Calculated results with some random noise added

We ran approximate HSE06 on Sr on the Hf site paired with Ta substituting for Hf in HfZrO4 [Pc] (an ordered alloy) and found that its distance of the -2/-3 level below the conduction band is 0.42 eV.
When nitrogen in place of one carbon atom paired with a vacant silicon site in 4H-SiC [P63mc] is calculated with approximate HSE06 (remark: N_C–v_Si can rearrange into a lower defect), the 0/-1 thermodynamic level below the CBM is 1.45 eV.
We ran approximate HSE06 on B on Ga's site next to N on As's site in zinc-blende GaAs (remark: B_Ga–N_As(-2) has rearranged away from the named sites) and found that its distance of the 0/-2 level below the conduction band is 0.99 eV.
We ran approximate HSE06 on Ca on Al's site next to Ga on Al's site in w-AlN and found that its transition level below conduction band (+1/0) is 5.35 eV.
We ran approximate HSE06 on a complex of Mg at a Hf site and Ti replacing a Hf atom in polar orthorhombic HfO2 (remark: Mg_Hf–Ti_Hf(-4) may not be converged) and found that its depth of the -3/-4 level below the CBM is 0.23 eV.